Neural-network predictions for materials that may not exist.

Task: estimate the ML-r²SCAN+rVV10 result for Sc5GeS4 (I4/m).
Answer: estimated bandgap 0.0 eV

Q: What does ML-r²SCAN give for a single hafnium impurity atom in elemental iron (P6$_{3}$/mmc)?
A: The E$_{sol}$ relative to the pure solute element is 0.1 eV.

Task: estimate the ML-r²SCAN result for a dilute Ba solute in Ir (P63/mmc).
Answer: E$_{sol}$ relative to the pure solute element 5.4 eV

Q: What does an ML model of the study of adsorption in HSE06+D4 (starting from r²SCAN's structures) give for the Zr$_{6}$Ir(0001) surface (R$\bar{3}$)?
A: The ΔE$_{ads}$ of H (HSE06-D4) is -1.4 eV.